| Compound | Space group | Case | Method | Result |
|---|---|---|---|---|
| AgGaCr2O8 | #147 | - | ML-r²SCAN | hole mass 8 m_e |
| Sn9H16ClIrO5 | #2 | - | ML-r2SCAN+rVV10 | hole mass 2.8 m_e |
| AgNpCl6 | C2/m | - | ML-r2SCAN+rVV10 | hole mass 2.1 m_e |
| YTi(PO4)2 | #5 | - | ML-r2SCAN+U | hole mass 27 m_e |
| Ag2GeSeS2 | #36 | - | ML-r²SCAN | hole mass 1.3 m_e |
| C14H18N4Se2 | #2 | - | ML-r2SCAN+rVV10 | hole mass 5 m_e |
| Rb2Al2Si3O10 | #43 | - | ML-r²SCAN | hole mass 10 m_e |
| Pt2HfO6 | #58 | - | ML-r²SCAN | hole mass 2.6 m_e |
| Zn3Co2Ni3W3O18 | #166 | - | ML-r²SCAN | hole mass 6 m_e |
| LaSi2N3Cl2 | #155 | - | ML-r2SCAN+rVV10 | hole mass 1.9 m_e |
| Ba2Zn(SO4)2·6H2O | #14 | - | ML-r²SCAN | hole mass 12 m_e |
| Th3H10CdNO7P | #9 | - | ML-r2SCAN+rVV10 | hole mass 4 m_e |
| CdCN3H6Br3 (guanidinium tribromocadmate) | #15 | - | ML-r2SCAN+rVV10 | hole mass 3.0 m_e |
| ordered Ba0.5Ca0.5CO3 | #2 | - | ML-r2SCAN+U | hole mass 4 m_e |
| K2Cu7O2(SeO3)4Cl4 | #2 | - | ML-r²SCAN | hole mass 9 m_e |
| Sr3AlB2F15 | #62 | - | ML-r²SCAN | hole mass 23 m_e |
| ScWN3 | R3c | carriers: holes | ML-HSE06 with spin-orbit coupling where it matters, averaged at 300 K, over all directions | mean hole mass in HSE06 1.6 mₑ |
| Rb2KIrF6 | C2/m | - | ML-r²SCAN | hole mass 30 m_e |
| Hf6H10N8O8Cd3 | #1 | - | ML-r2SCAN+rVV10 | hole mass 2.4 m_e |
| KSbAs3Se3S6 | #109 | - | ML-r2SCAN+rVV10 | hole mass 2.5 m_e |
| CdSn2O2IF | #8 | - | ML-r2SCAN+rVV10 | hole mass 1.0 m_e |
| ordered In0.25Ga0.75N | #8 | - | ML-HSE06 with spin-orbit coupling where it matters, averaged at 300 K, over all directions | mean hole mass in HSE06 1.2 mₑ |
| CaPaMo2O8 | #82 | - | ML-r2SCAN+U+rVV10 | hole mass 4 m_e |
| (CH4)(C3O4) | #14 | - | ML-r2SCAN+rVV10 | hole mass 4 m_e |
| Rb6SrBr8 | R-3 | - | ML-r2SCAN+rVV10 | hole mass 11 m_e |
| YAgPo2 | #164 | - | ML-r2SCAN+rVV10 | hole mass 0.26 m_e |
| Hf3BN5 | #55 | - | ML-r²SCAN | hole mass 0.9 m_e |
| LiAg2GaF6 | #14 | - | ML-r²SCAN | hole mass 15 m_e |
| NaTlTcCl6 | #163 | - | ML-r2SCAN+rVV10 | hole mass 2.3 m_e |
| K2HfO3 | #193 | - | ML-r²SCAN | hole mass 2.9 m_e |
| Ba2Sr2BeO5 | #26 | - | ML-r²SCAN | hole mass 2.5 m_e |
| Mg3Al3N5 | #2 | - | an ML model of a calculation of effective masses (r2SCAN on HSE06's structure, without spin-orbit coupling) | mean hole mass 2.6 mₑ |